Machine-learning estimates, not calculations

[estimated HSE06] monoclinic HfO2, extra Na atom between lattice sites next to Sc at a site normally held by Hf: pair binding energy (Sc_Hf(0) + Na_i(+1) → Sc_Hf–Na_i(+1)) = 0.3 eV